Machine-learning estimates for possibly hypothetical materials (not simulated directly).

Sn(100) on top of CaIn<sub>2</sub>P<sub>2</sub>(0001) was studied in ML-r²SCAN+rVV10 with HSE06 band edges (remark: this method failed a lab check), where its n-type Schottky barrier equals 1.1 eV.
Within ML-r2SCAN meta-GGA, amorphous SiO<sub>2</sub>/HfO<sub>2</sub> with a mixed-oxide dipole layer (75% Li, 25% Te) (remark: a learned potential made the glass; this method failed a lab check; the HfO2 is largely crystalline) is found to have a threshold voltage shift ΔV<sub>th</sub> of -0.94 V.
Li6MnWTe8 in P-4m2 was studied in ML-r²SCAN+rVV10, where its predicted E<sub>gap</sub> equals 0.0 eV.
Within ML-r2SCAN meta-GGA, a-Te<sub>0.43</sub>Ge<sub>0.31</sub>Si<sub>0.26</sub> (remark: a learned potential made the glass) is found to have a DC dielectric constant of 18.
Within ML-r²SCAN on a learned potential's paths, vacancy-mediated Sn self-diffusion in tetragonal YAg<sub>2</sub>SnS<sub>4</sub> in I-4m2 (path: the easiest) is found to have a migration barrier of 1.1 eV.
Within ML-HSE06 + spin-orbit coupling, the InAs<sub>0.3125</sub>P<sub>0.6875</sub>/AlAs<sub>0.75</sub>P<sub>0.25</sub> interface, (001) orientation, at the in-plane lattice constant of InP (remark: this method failed a lab check) is found to have a conduction band offset (second layer relative to the first layer) of 0.4 eV.
monoclinic AuWSe<sub>3</sub> in P2 was studied in ML-r²SCAN+rVV10 (remark: without LO-TO splitting), where its highest Γ-point phonon frequency equals 291 1/cm.
Within ML-HSE06 + spin-orbit coupling, In0.6875Al0.3125As0.6875Sb0.3125/In0.8125Al0.1875P on In0.75Al0.25As(001) (remark: this method failed a lab check) is found to have a conduction band offset (second layer relative to the first layer) of 0.2 eV.
A (011)-oriented surface of triclinic HfZn<sub>11</sub>Ga<sub>3</sub>Cu<sub>3</sub> in P-1 was studied in ML-r2SCAN meta-GGA, where its E<sub>surf</sub> equals 1.0 J m-2.
Within ML-r²SCAN+rVV10, Cd2In4Bi3 in P-1 is found to have a free-carrier plasma frequency of 5.0 eV.
CoIn3 on GaN(0001) was studied in ML-r²SCAN with HSE06 band edges (remark: this method failed a lab check), where its n-type Schottky barrier equals 0.7 eV.
Within ML-BEEF-vdW, on RPBE's structures, a (101) slab of orthorhombic Al1 Na1 Sb4 in Pnma, No. 62 is found to have an E<sub>ads</sub>(N) from BEEF-vdW of 0.6 eV.
Within ML-r²SCAN, quasi-harmonic to first order, cubic V<sub>18</sub>CoCu<sub>3</sub>Ru<sub>2</sub> in F-43m is found to have a r2SCAN-calculated average linear thermal expansivity at T = 300 K of 7 ppm/K.
amorphous In58Mg42 oxide was studied in ML-r²SCAN+rVV10 (remark: a learned potential made the glass), where its formation energy per atom (E<sub>form</sub>) equals -2.2 eV per atom.
Within ML-r2SCAN meta-GGA, trigonal PdPtBi<sub>2</sub> in P-3m1 is found to have a shear modulus μ of 28 GPa.
Within ML-r²SCAN+rVV10 with HSE06 band edges, the monolayer MoSe<sub>2</sub>/TiN(100) interface (remark: this method failed a lab check) is found to have an n-type Schottky barrier of 0.2 eV.